Rough figures, taken from calculations and perturbed at random.

For O as an interstitial at the interface of Ge on Si(110) (1.59×10¹⁴ per cm²), the partitioning energy (bulk Ge minus bulk Si) expected from approximate HSE is about 1.6 eV.
For the partitioning energy (bulk Ge minus bulk Si) for zinc occupying Ge or Si lattice sites at the interface of germanium on (110)-oriented silicon (sheet concentration of 1.59×10¹⁴ atoms/cm²), the approximate r²SCAN value is about -0.85 eV.
The value we adopt for the approximate r²SCAN site-energy difference ΔE (Al0.5Ga0.5As interior − GaAs interior) of Al0.5Ga0.5As on (001) GaAs with S substitution for As at the interface (sheet concentration of 1.56×10¹⁴ atoms/cm²) is about -0.24 eV.
Estimated relative solute energy in bulk Si0.75Ge0.25 (solute in bulk Si taken as zero) for a substitutional Sb impurity (Ge or Si site) at the Si0.75Ge0.25-on-Si(110) interface (sheet concentration of 1.19×10¹⁴ atoms/cm²) (remark: the alloy is an ordered stand-in) (approximate r²SCAN): about -0.03 eV.
For the site-energy difference ΔE (In0.5Ga0.5As interior − InP interior) for substitutional N on the As or P site at the In0.5Ga0.5As/InP(001) heterointerface (sheet concentration of 1.43×10¹⁴ atoms/cm²), the approximate r²SCAN value is about 0.15 eV.
Entry for substitutional Ge on the Al or Ga site at the AlAs/GaAs(001) heterointerface (sheet concentration of 1.56×10¹⁴ atoms/cm²): approximate r²SCAN site-energy difference ΔE (AlAs interior − GaAs interior) = about -0.08 eV.
